Estimated by a model fitted to DFT

## Fm-3m NbN(100) on I4/m Ta4N5(100)
surrogate r²SCAN+rVV10 results
W_sep: 2.33 J m-2

## hexagonal Zr5Si3 (10-10) on cubic RbCl (110)
surrogate r²SCAN+rVV10 results
remark: this method failed a lab check: work of separation
W_sep: 0.73 J m-2